These notes report only estimates from a machine-learned model of what the named methods would give, not calculations or measurements. Some random noise has been added.

ML-predicted r²SCAN+rVV10 relaxed work of separation for the NiAl(110)-on-K-ended KMgF3(001) interface carrying 0.44 ML of N (remark: this method failed a lab check: a work of adhesion's change between two substrates): 0.8 J/m2.
Modelling a layer of Bi(0001) on a substrate of BaO-ended BaTiO3(001) with 6.3e14 atoms/cm² of F sandwiched between them (remark: this method failed a lab check: a work of adhesion's change between two substrates) with ML-predicted r²SCAN+rVV10, one finds that the relaxed work of separation (impurity left on the energetically preferred surface) is about 0.61 J/m2.
In the case of the fluorine-titanium pair (FGe–TiGe) in Ge, the binding energy (positive if they attract) (between neutral defects) from ML-predicted HSE06 hybrid DFT is about 2.5 eV.
ML-predicted r2SCAN meta-GGA puts the segregation energy (final minus initial energy as the dopant leaves the semiconductor interior for the best interface site) for a single Ru interstitial at the interface of SiGe(100) with an overlayer of Hf0.7Al0.3O1.59N0.18 (remark: an idealized interface; a learned potential made the glass) at about 0.0 eV.
As for Sr on Ge's site next to interstitial Cu in diamond-cubic Ge (Fd-3m), the binding energy of the complex for neutral pair from neutral constituents (positive = bound) with ML-predicted HSE06 hybrid DFT comes out at 2.29 eV.
Using ML-predicted HSE06 hybrid DFT, we find that the E_b for neutral pair from neutral constituents (positive means attraction) for Au on Hf's site next to La on Hf's site in HfSiO4 (I41/amd) is about 0.4 eV.
Q: What is the ML-predicted HSE06 hybrid DFT binding energy Eb for neutral defects (energy released on pairing) for As on Si's site next to interstitial Cu in diamond cubic Si (Fd-3m)? A: 0.10 eV.
Within the ML-predicted HSE06 hybrid DFT approximation, the binding energy (positive if they attract) (between neutral defects) for Co on Mo's site next to Hf on Mo's site in 2H-MoS2 (P63/mmc) takes the value 0.3 eV.
For the dopant segregation energy (positive if the dopant prefers the semiconductor interior to every interface site) for substitutional In on the Si site at the buried interface of CaO-covered Si(100) (remark: an idealized interface; a learned potential made the glass), the ML-predicted r2SCAN meta-GGA value is about -0.49 eV.
Modelling one C atom in an interstitial position added to the vacancy-dopant cluster As2V in diamond-cubic Ge (Fd-3m) with ML-predicted HSE06 hybrid DFT, one finds that the interstitial detachment energy (cost of moving the added interstitial far from the cluster, all species neutral) is 2.85 eV.
Method: ML-predicted HSE06 hybrid DFT; property: pair binding energy (neutral pair from neutral constituents, positive = bound); structure: substitutional barium adjacent to substitutional vanadium in Ge; value: 2.6 eV.
